Surrogate-model predictions for real and hypothetical materials (not calculations):

Calculations on La3Ir2PtRe3 (space group P-62m) with ML-r²SCAN yield an elastic modulus c33 of 239 GPa.
Calculations on monoclinic BaYGaIn (space group C2) with ML-r²SCAN yield an elastic modulus c33 of 64 GPa.
With ML-r²SCAN, we obtain for Ba2Mg3In (space group R-3m) an elastic modulus c33 of 49 GPa.
With ML-r²SCAN, we obtain for monoclinic In6Ga8Fe3Ag3 (space group C2/m) an elastic modulus c33 of 119 GPa.
With ML-r²SCAN, we obtain for orthorhombic Mg7Dy2Au2 (space group Imm2) an elastic modulus c33 of 83 GPa.
Calculations on Sr2HfSe4 (space group P21/m) with ML-r2SCAN+rVV10 yield an elastic modulus c33 of 55 GPa.
Calculations on triclinic K6AcGaP4 (space group P-1) with ML-r²SCAN yield an elastic modulus c33 of 44 GPa.
Calculations on YTa12Ga6Fe3Au2 (space group Fdd2) with ML-r²SCAN yield an elastic modulus c33 of 307 GPa.
Calculations on monoclinic Ca4IrZn (space group C2/c) with ML-r²SCAN yield an elastic modulus c33 of 57 GPa.
Calculations on Ca4ZrFe3Sn2O12 (space group R3) with ML-r2SCAN+U yield an elastic modulus c33 of 126 GPa.
Calculations on monoclinic Y4ZrMnAg4S12 (space group P21) with ML-r²SCAN yield an elastic modulus c33 of 89 GPa.
Calculations on Ca4Y2Ga3Ge6 (space group P4/mbm) with ML-r²SCAN yield an elastic modulus c33 of 123 GPa.
Calculations on rhombohedral LaHf2TiAs2 (space group R-3) with ML-r²SCAN yield an elastic modulus c33 of 163 GPa.
With ML-r²SCAN, we obtain for monoclinic Y2Hf6Cu (space group C2/m) an elastic modulus c33 of 133 GPa.
Calculations on monoclinic NaSr2NpO6 (space group P21/c) with ML-r²SCAN yield an elastic modulus c33 of 133 GPa.
With ML-r2SCAN+U, we obtain for CaEuScO5 (space group P21/c) an elastic modulus c33 of 184 GPa.
Calculations on trigonal UIn2Ge2 (space group P-3m1) with ML-r²SCAN yield an elastic modulus c33 of 86 GPa.
Calculations on ZrSc2Mo7W5C3 (space group P4/mmm) with ML-r²SCAN yield an elastic modulus c33 of 404 GPa.
Calculations on monoclinic CrGa5Pt9Au15 (space group P21/c) with ML-r²SCAN yield an elastic modulus c33 of 214 GPa.
Calculations on tetragonal Sc2NiSi2 (space group P4/mbm) with ML-r²SCAN yield an elastic modulus c33 of 221 GPa.
Calculations on hexagonal Ti2BiAs (space group P63/mmc) with ML-r²SCAN yield an elastic modulus c33 of 168 GPa.
With ML-r²SCAN, we obtain for BaPdO(BiO4) (space group C2/c) an elastic modulus c33 of 122 GPa.
With ML-r²SCAN, we obtain for orthorhombic Mg2Pt5In (space group Pbam) an elastic modulus c33 of 252 GPa.
Calculations on trigonal Y5Hf (space group P-3m1) with ML-r²SCAN yield an elastic modulus c33 of 86 GPa.